Estimates, from a fitted model

For each compound: ML-estimated volume per atom [Å³]; ML-estimated heat conductivity [W/(m K)]
CuH<sub>8</sub>C<sub>2</sub>NOF<sub>5</sub> is 9.1 1.4
NaCa<sub>4</sub>C<sub>3</sub>I<sub>3</sub>N<sub>6</sub> is 20 1.6
TbH<sub>5</sub>C<sub>4</sub>SN<sub>2</sub>O<sub>7</sub> is 10.4 1.5
Fm-3m Ba2NbGaO6 is 13.1 3.7
Al6 Co1 Nd1 O12 is 9.6 4.2
K1 Mn1 O2 is 13.2 3.5
As1 Br1 Eu2 is 31 1.9
Pr<sub>0.75</sub>Er<sub>0.25</sub>SiGa is 21 6.8